Estimates, from a fitted model

Columns: ML-estimated formation enthalpy [eV/atom]; ML-estimated characteristic Debye temperature [K]; ML-estimated bulk modulus [GPa]; ML-estimated thermal conductivity [W/(m K)]; ML-estimated volume per atom [Å³]
Pb2HfEr2O2F10: -3.46, 271, 75, 0.82, 13.78
In2C6Br4: 0.03, 158, 15.2, 3.02, 23.8
Ag5Lu: -0.18, 216, 96, 64, 18.56
PtNa2: -0.23, 226, 40.2, 51, 21.4
ZnRbO: -1.33, 228, 32.3, 2.17, 22.0
LiBH2CO5: -1.84, 473, 30.5, 1.76, 9.25
H14C19: 0.06, 316, 8.2, 5.1, 9.72
VY: 0.06, 251, 68, 14.8, 22.3
CaAlTiO4F: -3.49, 601, 119, 3.68, 11.53
K2HfBr6 (potassium hexabromohafnate): -1.89, 137, 14.0, 0.67, 32.8
TaTl3Se2: -0.45, 115, 44.0, 4.07, 25.4
La5As3: -1.30, 225, 65, 4.03, 29.0
CrGd2O6: -2.96, 361, 121, 2.84, 13.09
CrGeO4: -2.03, 691, 211, 7.7, 9.53
NdY3Se6: -2.15, 247, 66, 1.17, 25.9
GdEr2: -0.10, 182, 42.8, 7.4, 31.1
In2NiLa (No. 63): -0.53, 226, 72, 14.3, 22.4
CuLa2BaO5: -2.99, 358, 110, 2.03, 15.08
RbCu2O2: -1.05, 243, 48.5, 1.71, 16.38
Sm4Al16Co3: -0.48, 470, 92, 29.4, 18.02
Pr4TiO8: -3.67, 401, 136, 1.54, 14.65
GeS10Bi6 (No. 166): -0.33, 199, 44.3, 0.68, 24.8
GaSrF5: -3.51, 342, 53, 2.06, 13.52
CoAsAg: -0.07, 261, 117, 8.1, 14.90
SmClSe: -2.36, 229, 56, 1.34, 25.5
NaMnO4 (sodium permanganate): -1.36, 287, 24.3, 2.72, 14.11
TbH3 (terbium trihydride): -0.63, 430, 85, 6.2, 9.78
OsBr3 (osmium tribromide) (No. 193): -0.36, 135, 19.3, 2.88, 27.0
Sr5P9: -0.95, 305, 43.9, 1.76, 24.8
Sc2Si: -0.80, 484, 86, 6.1, 20.1
RhIn2: -0.41, 267, 109, 31.5, 19.42
Ge2Te3 (No. 62): -0.12, 150, 22.9, 2.00, 30.8